# Output of a DFT surrogate (not calculations)

Task: estimate the ML-DFT-r2SCAN result for Ga9Zn2Sr3 (Immm, No. 71).
Answer: reflectance at 650 nm 61.8 %